{"formula": "Sr2TlSbO6", "sg": "P21/c", "case": "(001) surface, from the bulk band edges", "xc": "ML-r²SCAN", "ionization energy [eV]": 4.88}
{"formula": "CaCoRhP", "sg": "Immm", "xc": "ML-r²SCAN", "estimated band gap [eV]": 0.00}
{"formula": "CaLaSi2Ni2", "sg": "P21/c", "xc": "ML-r²SCAN", "bulk modulus [GPa]": 84}
{"formula": "Rh2P on AlN(10-10)", "xc": "ML-r²SCAN", "interface energy [J/m²]": 2.35}